Please note that all values here are machine-learned estimates of the indicated method's results, not actual calculations or measurements. Some random noise has been added.

Within the ML-r2SCAN approximation, the dopant segregation energy (positive if the dopant prefers the semiconductor interior to every interface site) for the zirconium disilicide/silicon (110) heterointerface hosting Se on the Si sublattice (remark: an idealized interface) takes the value about -2.3 eV.
With ML-HSE06, the complex binding energy (neutral pair from neutral constituents, energy cost of separating the pair) for the (H_i–H_O) defect complex in corundum (Al2O3) is about 2.8 eV.
According to ML-r²SCAN+rVV10, the film-substrate work of separation (including relaxation, with the impurity remaining on the surface where it is more stable) for iridium (001) on ruthenium diboride-structured ruthenium diboride (110) with 5.7e14 F atoms per square centimetre where the two meet (remark: this method has passed no lab check, and failed one on pairs that react) equals about 0.9 J m-2.
The predicted interface segregation energy for one Mo atom in an interstitial position at the buried interface of titanium monosilicide (FeB type)-covered SiGe (110) (remark: an idealized interface), using ML-r2SCAN, is -2.5 eV.
What does ML-r2SCAN give for the segregation energy per dopant atom of Zr at an interstitial site at the buried interface of iridium (fcc)-covered silicon (111) (remark: an idealized interface)? -2.45 eV.
